# Output of a DFT surrogate for possibly hypothetical materials (not first-principles results)

[ML-r2SCAN] monoclinic cesium ditungstate (Cs₂W₂O₇) (C2/m, No. 12), temp. 300 K: κ_lat without phonon-isotope scattering = 0.73 W m-1 K-1